Machine-learning estimates, not calculations

Compound, Space group, System, Method, Remark, Result
AlN, -, pair made of Fe in an interstitial position and Na in an interstitial position (Feᵢ–Naᵢ), ML-HSE06, shallow levels aren't counted, ε(+1/-1) − Ev 5.3 eV
cubic Y₂O₃, "Ia3̄, no. 206", pair made of a Sc substitutional on Y and a W substitutional on Y (Sc_Y–W_Y), surrogate HSE06, shallow levels aren't counted, ε(-1/-2) − Ev 5.33 eV
rutile GeO2, P42/mnm, Lu on Ge's site next to a vacancy of Ge, ML-HSE06, -, "E_bind ((Lu_Ge-Va_Ge)′′′′ from Lu_Ge′ + Va_Ge′′′, positive if bound) 0.04 eV"
diamond-cubic C, "Fd3̄m, no. 227", "Sbᵢ migration, charge state +1", estimated r2SCAN, -, migration barrier 5.34 eV
monoclinic HfO₂, -, pair made of a Lu substitutional on Hf and Na in an interstitial position (Lu_Hf–Naᵢ), ML-predicted HSE06, -, "E_bind ((Lu_Hf-Naᵢ)′′ from Lu_Hf′ + Naᵢ′, positive if bound) 0.03 eV"
ZnO, -, pair made of a Lu substitutional on Zn and a N substitutional on O (Lu_Zn–N_O), surrogate HSE06, -, "E_bind ((Lu_Zn-N_O)• from Lu_Zn• + N_O×, positive if bound) 0.1 eV"
monoclinic Ga₂O₃, -, pair made of a Fe substitutional on Ga and F in an interstitial position (Fe_Ga–Fᵢ), ML-estimated HSE06, shallow levels aren't counted, ε(-1/-2) − Ev 4.06 eV
m-ZrO₂, -, pair made of an As substitutional on O and an O self-interstitial (As_O–Oᵢ), estimated HSE06, shallow levels aren't counted, ε(+5/+3) − Ev 1.33 eV
InP, -, pair made of an In-on-P antisite defect and a Sb substitutional on In (In_P–Sb_In), estimated HSE06, -, "E_bind (neutral defects, positive if bound) 2.17 eV"
alpha-SnO, "P4/nmm, no. 129", pair made of a B substitutional on Sn and a Mo substitutional on Sn (B_Sn–Mo_Sn), ML-HSE06, shallow levels aren't counted, ε(+2/+1) − Ev 0.03 eV
GaN, -, pair made of a C substitutional on N and a N self-interstitial (C_N–Nᵢ), surrogate HSE06, -, "E_bind ((C_N-Nᵢ)× from C_N′ + Nᵢ•, positive if bound) 1.38 eV"
InGaZnO₄, "P2/m, no. 10", "pair made of a Fe substitutional on In and K in an interstitial position (Fe_In–Kᵢ), alloy in an ordered configuration", ML-estimated HSE06, -, "E_bind ((Fe_In-Kᵢ)•• from Fe_In• + Kᵢ•, positive if bound) -0.16 eV"
SiC, F-43m, "N migration by the vacancy mechanism, 3C, on Si's site, paired with a vacancy of Si, charge -2", estimated r2SCAN, -, migration barrier 5.5 eV
hexagonal BN, "P6₃/mmc, no. 194", "Cl–vacancy pair moving on the N sublattice, charge state +3", ML-predicted r2SCAN, -, migration barrier 5.24 eV
α-quartz SiO₂, "P3₂21, no. 154", pair made of a B substitutional on Si and a Ca substitutional on Si (B_Si–Ca_Si), ML-predicted HSE06, -, "E_bind ((B_Si-Ca_Si)× from B_Si× + Ca_Si×, positive if bound) 2.48 eV"
cuprite Cu₂O, "Pn3̄m, no. 224", "Bᵢ migration, charge state +1", surrogate r2SCAN, -, migration barrier 0.96 eV
Ge, -, pair made of N at a substitutional site and vanadium in an interstitial position, ML-predicted HSE06, -, "E_bind (neutral defects, positive if bound) 2.12 eV"
theta-Al₂O₃, -, pair made of Cl in an interstitial position and F in an interstitial position (Clᵢ–Fᵢ), estimated HSE06, -, "E_bind ((Clᵢ-Fᵢ)′′ from Clᵢ′ + Fᵢ′, positive if bound) 0.18 eV"
ordered Hf₀.₅Zr₀.₅O₂, "Pc, no. 7", "pair made of a C substitutional on Hf and a F substitutional on O (C_Hf–F_O), alloy in an ordered configuration", ML-predicted HSE06, -, "E_bind ((C_Hf-F_O)•• from C_Hf• + F_O•, positive if bound) 0.63 eV"
hexagonal La₂O₃, -, pair made of a C substitutional on O and a Fe substitutional on La (C_O–Fe_La), ML-HSE06, shallow levels aren't counted, ε(0/-1) − Ev 3.48 eV
Si, -, pair made of Ni in an interstitial position and vanadium in an interstitial position, ML-estimated HSE06, shallow levels aren't counted, ε(+2/+1) − Ev 0.29 eV
zircon (ZrSiO₄), -, pair made of a Be substitutional on Zr and a vacant O site (Be_Zr–Va_O), estimated HSE06, -, "E_bind ((Be_Zr-Va_O)× from Be_Zr′′ + Va_O••, positive if bound) 2.66 eV"
MgO, Fm-3m, "Li on Mg's site next to interstitial vanadium (V, which isn't a vacancy)", ML-HSE06, shallow levels aren't counted, ε(0/-1) − Ev 6.08 eV
garnet Y₃Al₅O₁₂, "Ia3̄d, no. 230", "Pdᵢ migration, charge state 0", ML-predicted r2SCAN, -, migration barrier 0.53 eV
beta-Si₃N₄, -, pair made of a P substitutional on N and a vacant N site (P_N–Va_N), ML-HSE06, shallow levels aren't counted, ε(-2/-3) − Ev 5.31 eV
bixbyite In₂O₃, -, pair made of a Na substitutional on In and an Y substitutional on In (Na_In–Y_In), estimated HSE06, -, "E_bind ((Na_In-Y_In)′ from Na_In′ + Y_In×, positive if bound) 0.14 eV"
ordered zinc-blende Si₀.₅Ge₀.₅, "F4̄3m, no. 216", "Niᵢ migration, charge state 0", estimated HSE06, -, migration barrier 0.46 eV
rhombohedral LaAlO3, R-3c, Sn on Al's site next to W on La's site, estimated HSE06, -, "E_bind ((Sn_Al-W_La)• from Sn_Al• + W_La×, positive if bound) 0.22 eV"
ceria (CeO₂), "Fm3̄m, no. 225", pair made of a Mo substitutional on Ce and an O self-interstitial (Mo_Ce–Oᵢ), ML-HSE06, -, "E_bind ((Mo_Ce-Oᵢ)× from Mo_Ce•• + Oᵢ′′, positive if bound) 1.33 eV"
sinoite (Si₂N₂O), -, pair made of a La substitutional on Si and a vacant Si site (La_Si–Va_Si), surrogate HSE06, -, "E_bind ((La_Si-Va_Si)• from La_Si× + Va_Si•, positive if bound) 3.05 eV"
GaAs, -, pair made of a B substitutional on Ga and a Nb substitutional on Ga (B_Ga–Nb_Ga), surrogate HSE06, -, "E_bind ((B_Ga-Nb_Ga)× from B_Ga× + Nb_Ga×, positive if bound) 0.07 eV"